Machine-learning estimates, not calculations

monoclinic ZrO2 (space group P21/c), one P atom in place of a host Zr atom and the Ti-on-Zr substitution on neighbouring sites; ML-estimated HSE06; pair binding energy at total charge +1: 0.4 eV
diamond cubic Si (space group Fd-3m), As at a site normally held by Si and the Mn_i defect side by side; surrogate HSE06; energy lowering upon pairing, As_Si(+1) + Mn_i(0) + e⁻ → As_Si–Mn_i(0): 0.36 eV
wurtzite GaN, complex of substitutional Mo on the Ga sublattice and interstitial F; ML-estimated HSE06; reaction energy gain for Mo_Ga(0) + F_i(-1) → Mo_Ga–F_i(-1): 0.51 eV
α-quartz SiO2, Te_O-C_i pair; estimated HSE06; Fermi-level-dependent binding energy at the conduction band's bottom: 1.27 eV
theta-Al2O3, Se_O substitution paired with a beryllium atom at an interstitial site; surrogate HSE06; binding energy with the Fermi level at mid-gap: 0.23 eV
polar orthorhombic HfO2, Si on O's site next to a vacancy of Hf; estimated HSE06; neutral-state association energy: 9.69 eV
wurtzite ZnO (space group P63mc), single Mn atom replacing Zn with In substituting for Zn as its nearest neighbour; ML-HSE06; complex binding energy, In_Zn(+1) + Mn_Zn(0) → In_Zn–Mn_Zn(+1): 0.1 eV
beta-SiC, Te_C substitutional defect in the first coordination shell of the B-on-C substitution; ML-HSE06; pair binding energy (B_C(-1) + Te_C(+2) → B_C–Te_C(+1)): 1.06 eV